Rough figures, taken from calculations and perturbed at random

zinc-blende GaAs (F-43m), As on Ga's site next to Cu on Ga's site by approximate HSE → E$_{bind}$ for As$_{Ga}^{2+}$ + Cu$_{Ga}^{-}$ → (As$_{Ga}$–Cu$_{Ga}$)$^{+}$ (positive means attraction) 0.57 eV
monoclinic gallium oxide, complex of a N dopant on an O site and a Zr dopant on a Ga site by approximate HSE → E$_{bind}$ for neutral pair from neutral constituents (positive means attraction) 1.58 eV
monoclinic hafnium oxide (P2$_1$/c, monoclinic), complex of an In dopant on a Hf site and an Y dopant on a Hf site by approximate HSE (remark: the host may rearrange around In_Hf–Y_Hf(0)) → E$_{bind}$ for In$_{Hf}^{0}$ + Y$_{Hf}^{0}$ → (In$_{Hf}$–Y$_{Hf}$)$^{0}$ (positive means attraction) 1.3 eV
quartz (silica) (P3$_2$21, trigonal), complex of a C dopant on a Si site and an interstitial K atom by approximate HSE → E$_{bind}$ for neutral pair from neutral constituents (positive means attraction) 2.23 eV
4H-silicon carbide, complex of a Ti dopant on a Si site and a vacancy on the Si sublattice by approximate HSE (remark: Ti_Si–v_Si(-1) can rearrange into a lower defect; Ti_Si–v_Si can rearrange into a lower defect; v_Si can rearrange into a lower defect) → E$_{bind}$ for Ti$_{Si}^{0}$ + V$_{Si}^{-}$ → (Ti$_{Si}$–V$_{Si}$)$^{-}$ (positive means attraction) -0.02 eV
MgO (Fm-3m), Al on Mg's site next to Al on Mg's site by approximate HSE → E$_{bind}$ for Al$_{Mg}^{+}$ + Al$_{Mg}^{+}$ → (Al$_{Mg}$–Al$_{Mg}$)$^{2+}$ (positive means attraction) -0.26 eV
rhombohedral lanthanum aluminate, complex of a Hf dopant on an Al site and a vacancy on the La sublattice by approximate HSE → E$_{bind}$ for Hf$_{Al}^{+}$ + V$_{La}^{2-}$ → (Hf$_{Al}$–V$_{La}$)$^{-}$ (positive means attraction) 0.32 eV
IGZO (P2/m, monoclinic), complex of antisite Ga on the Zn sublattice and a native O interstitial, ordered alloy by approximate HSE → E$_{bind}$ for Ga$_{Zn}^{+}$ + O$_{i}^{2-}$ → (Ga$_{Zn}$–O$_{i}$)$^{-}$ (positive means attraction) 1.51 eV
wurtzite gallium nitride, complex of a P dopant on a N site and an interstitial F atom by approximate HSE (remark: F_i can rearrange into a lower defect) → E$_{bind}$ for P$_{N}^{0}$ + F$_{i}^{+}$ → (P$_{N}$–F$_{i}$)$^{+}$ (positive means attraction) 1.32 eV
theta-alumina, complex of a Hf dopant on an Al site and a Si dopant on an Al site by approximate HSE → E$_{bind}$ for Hf$_{Al}^{-}$ + Si$_{Al}^{0}$ → (Hf$_{Al}$–Si$_{Al}$)$^{-}$ (positive means attraction) 1.8 eV
c-silicon, complex of substitutional Pt and an interstitial Li atom by approximate HSE → E$_{bind}$ for Pt$_{Si}^{-}$ + Li$_{i}^{+}$ + e⁻ → (Pt$_{Si}$–Li$_{i}$)$^{-}$ (positive means attraction) 1.34 eV
Si2N2O (Cmc21), F on O's site next to N on O's site by approximate HSE → E$_{bind}$ for F$_{O}^{+}$ + N$_{O}^{-}$ → (F$_{O}$–N$_{O}$)$^{0}$ (positive means attraction) 0.96 eV